ML-r²SCAN+rVV10 with HSE06 band edges predicts that Mn on Sb's site in Sb2S3 (space group C2/m) (remark: further charges may be stable) has a (0/-) thermodynamic transition level above the valence band edge of 0.52 eV.
ML-r2SCAN gives SiN$_{3}$ (space group P6$_{3}$mc) (remark: without LO-TO splitting) a maximum zone-center phonon frequency (no LO-TO splitting) of 1904 cm^-1.
ML-r2SCAN predicts that Cu and Nb on each other's sites in Nb3Co8Cu (space group R3m) (charge: 0) has a total energy change on exchanging the positions of two nearby atoms of -0.17 eV.
ML-r2SCAN gives W$_{3}$NiCuTi$_{3}$ (space group Cmc2$_{1}$) a G of 78 GPa.
ML-r²SCAN with HSE06 band edges gives Mg on La's site in La2ScAlO6 (space group P21/c) (remark: further charges may be stable) a (0/-) thermodynamic transition level above the valence band edge of 0.80 eV.
ML-r2SCAN predicts that Be$_{2}$Lu$_{3}$Si$_{3}$ (space group Cmcm) has a predicted E$_{gap}$ of 0.00 eV.
ML-r2SCAN gives Sc10Pt9 (space group I4/m) a G of 38.8 GPa.
ML-r²SCAN+rVV10 with HSE06 band edges gives Fm-3m Al(100) on P-3m1 Mg3Nb6O11(01-12) (remark: this method failed a lab check) an electron injection barrier of 0.40 eV.
ML-r2SCAN gives YRhB$_{2}$O$_{6}$ (space group P$\bar{3}$) (remark: without LO-TO splitting) a maximum zone-center phonon frequency (no LO-TO splitting) of 1274 cm^-1.
ML-HSE06+SOC gives Si0.125Ge0.875/ZnS0.1875Se0.8125 on GaAs(001) (remark: this method failed a lab check) a conduction band offset of ZnS$_{0.1875}$Se$_{0.8125}$ with respect to Si$_{0.125}$Ge$_{0.875}$ of 0.03 eV.
ML-r²SCAN+rVV10 predicts that amorphous magnesium tantalum oxide (Ta/(Mg+Ta) = 0.39) (remark: a learned potential made the glass) has a formation energy E$_{f}$ of -3.03 eV per atom.
ML-r²SCAN with HSE06 band edges predicts that CoGa$_{3}$ on an AlN(000$\bar{1}$) substrate (remark: this method failed a lab check) has an electron injection barrier of 2.75 eV.